# Machine-learning estimates for possibly hypothetical materials

Formula; Space group; Method; Result
NbPd3 on diamond(111); -; ML-r2SCAN; interfacial energy γ 3.76 J/m^2
CaMgPt; No. 129; ML-r2SCAN; bulk modulus 63 GPa